Estimated by a model fitted to DFT

gallium nitride, vacancy–manganese defect pair (V_Ga–Mn_i) by ML-predicted HSE06 hybrid DFT -> complex binding energy (positive if bound) for (V_Ga–Mn_i) (q = +1) formed from V_Ga (q = -1) + Mn_i (q = +2) 4.71 eV
beta-gallium oxide (C2/m, No. 12), manganese–phosphorus defect pair (MnGa–PO) by ML-predicted HSE06 hybrid DFT -> complex binding energy (positive if bound) for (Mn_Ga–P_O) (q = +6) formed from Mn_Ga (q = +1) + P_O (q = +5) -0.45 eV
wurtzite AlN (P63mc), As on N's site next to a vacancy of Al by ML-predicted HSE06 hybrid DFT -> complex binding energy (positive if bound) for (As_N–V_Al) (q = -2) formed from As_N (q = 0) + V_Al (q = -2) 2.56 eV
IGZO (P2/m, No. 10), cadmium–nitrogen defect pair (Cd_Zn–N_i), ordered arrangement of the alloy atoms by surrogate HSE06 hybrid DFT -> complex binding energy (positive if bound) for Fermi energy at the valence band edge -0.23 eV
monoclinic ZrO2 (P21/c), Se on O's site next to Te on O's site by ML-predicted HSE06 hybrid DFT -> complex binding energy (positive if bound) for (Se_O–Te_O) (q = +4) formed from Se_O (q = +2) + Te_O (q = +2) 0.77 eV
disilicon dinitride oxide (Cmc21, No. 36), tungsten–copper defect pair (W_Si–Cu_i) by ML-estimated HSE06 hybrid DFT -> complex binding energy (positive if bound) for (W_Si–Cu_i) (q = +3) formed from W_Si (q = +2) + Cu_i (q = +1) -1.11 eV
silicon, carbon–sodium defect pair (C_i–Na_i) by ML-HSE06 hybrid DFT -> complex binding energy (positive if bound) for Fermi energy at mid-gap 0.64 eV
calcium fluoride (Fm-3m, No. 225), copper–sulfur defect pair (CuCa–SF) by ML-HSE06 hybrid DFT -> complex binding energy (positive if bound) for (Cu_Ca–S_F) (q = -1) formed from Cu_Ca (q = -1) + S_F (q = 0) 1.71 eV
zinc oxide, niobium–sulfur defect pair (NbZn–SO) by surrogate HSE06 hybrid DFT -> complex binding energy (positive if bound) for Fermi energy at the conduction band edge 0.01 eV
aluminum arsenide, sodium–sodium defect pair (NaAl–NaAl) by surrogate HSE06 hybrid DFT -> complex binding energy (positive if bound) for Fermi energy at mid-gap -0.55 eV
indium phosphide, calcium–tin defect pair (CaIn–SnIn) by surrogate HSE06 hybrid DFT -> complex binding energy (positive if bound) for Fermi energy at the valence band edge 0.3 eV
tetragonal tin monoxide, gallium–molybdenum defect pair (GaSn–MoSn) by estimated HSE06 hybrid DFT -> complex binding energy (positive if bound) for neutral pair from neutral constituents 0.6 eV
low quartz (silica), tin–vacancy defect pair (SnSi–VSi) by ML-estimated HSE06 hybrid DFT -> complex binding energy (positive if bound) for neutral pair from neutral constituents 1.53 eV
zinc-blende GaP (F-43m), Te on P's site next to interstitial Co by estimated HSE06 hybrid DFT -> complex binding energy (positive if bound) for (Te_P–Co_i) (q = 0) formed from Te_P (q = +1) + Co_i (q = -1) 0.5 eV
β-Si3N4 (P63/m), Sr on Si's site next to Zr on Si's site by ML-predicted HSE06 hybrid DFT -> complex binding energy (positive if bound) for Fermi energy at the valence band edge 0.48 eV
bixbyite indium oxide (Ia-3, No. 206), titanium–potassium defect pair (Ti_In–K_i) by ML-estimated HSE06 hybrid DFT -> complex binding energy (positive if bound) for (Ti_In–K_i) (q = +2) formed from Ti_In (q = +1) + K_i (q = +1) -0.19 eV
monoclinic hafnium oxide, phosphorus–silicon defect pair (PHf–SiHf) by surrogate HSE06 hybrid DFT -> complex binding energy (positive if bound) for (P_Hf–Si_Hf) (q = -3) formed from P_Hf (q = -1) + Si_Hf (q = -2) 0.48 eV
alpha-alumina, hafnium–phosphorus defect pair (HfAl–PO) by ML-predicted HSE06 hybrid DFT -> complex binding energy (positive if bound) for neutral pair from neutral constituents 4.06 eV
rutile (titanium dioxide), titanium–beryllium defect pair (Ti_O–Be_i) by ML-predicted HSE06 hybrid DFT -> complex binding energy (positive if bound) for (Ti_O–Be_i) (q = +6) formed from Ti_O (q = +4) + Be_i (q = +2) -0.06 eV
magnesium oxide, beryllium–fluorine defect pair (BeMg–FO) by ML-HSE06 hybrid DFT -> complex binding energy (positive if bound) for Fermi energy at mid-gap 0.49 eV
ordered Hf0.5Zr0.5O2 (Pc, No. 7), tellurium–hydrogen defect pair (Te_O–H_i), ordered arrangement of the alloy atoms by surrogate HSE06 hybrid DFT -> complex binding energy (positive if bound) for (Te_O–H_i) (q = +7) formed from Te_O (q = +6) + H_i (q = +1) -0.46 eV
hafnon (hafnium silicate), iron–hydrogen defect pair (Fe_i–H_i) by ML-HSE06 hybrid DFT -> complex binding energy (positive if bound) for (Fe_i–H_i) (q = +4) formed from Fe_i (q = +3) + H_i (q = +1) -1.07 eV
cubic scandium oxide, selenium–potassium defect pair (Se_O–K_i) by ML-estimated HSE06 hybrid DFT -> complex binding energy (positive if bound) for Fermi energy at mid-gap 0.2 eV
germanium, indium–iron defect pair (In_Ge–Fe_i) by ML-HSE06 hybrid DFT -> complex binding energy (positive if bound) for Fermi energy at the valence band edge 0.47 eV